Estimates, from a fitted model

# ML-estimated volume per atom [Å³]; ML-estimated total thermal conductivity [W m⁻¹ K⁻¹]; ML-estimated Debye θ [K]; ML-estimated hardness [gigapascals]
Cu2TiS0.62O3.38: 12.0 1.20 372 4.70
H3Pb2ClO6: 13.4 0.81 198 1.05
Bi2Au2O6F: 14.3 1.36 239 3.63
Mo2CuBaO8: 14.8 1.89 301 4.23
Li6Mg2C4MoO16: 10.4 2.37 514 3.53
CuAsO3F: 12.9 3.45 300 4.39
Cs2H2CrI8: 39 0.430 97.5 0.90
GdH18C4I3N6O8: 12.6 1.26 230 1.15
Sr2BaAs2: 35 1.95 204 1.94
Na0.4Li0.6C3O5N2H7: 9.4 1.87 356 1.36
Cd2B2Ni: 12.4 36.6 365 6.7
AsH5: 12.8 3.50 209 0.93
NaF3BrN: 17.4 0.96 186 0.358
Au6Sn5Ni3Dy3: 19.6 15.9 210 3.69
EuPrO3: 15.1 3.49 369 7.6
AuCdRbO2 [Pcca]: 20 1.38 180 2.24
HgPH7C2FO3: 10.4 0.87 243 1.33
Rh8Hf3: 15.1 42.3 377 3.04
CoZn2NaB2O6F: 10.8 2.16 466 5.3
AuInBa: 29 6.6 166 2.23
TiRb2Cs2S4 [P42/mcm]: 35 0.68 155 1.15
YAgCs2Cl6: 31 0.481 176 0.92
Na2Zn5P4O16: 12.6 1.91 404 4.92
Gd2BaO4: 16.2 1.76 345 6.2
Be13V: 8.5 51 1085 12.5
La0.68Y0.32TaO2N: 13.3 8.9 405 11.3
CsBrO2 [P3121]: 24 0.96 146 1.02
ordered Rb0.25Li1.75S: 17.7 3.45 444 1.89
AsS15I4 [Pbcn]: 30 1.27 157 0.88
Ti0.1Mo0.9C0.87: 10.7 30.6 734 22.7
HoBSeO2: 18.3 4.10 239 5.5
KGeSe3: 29 0.98 160 1.10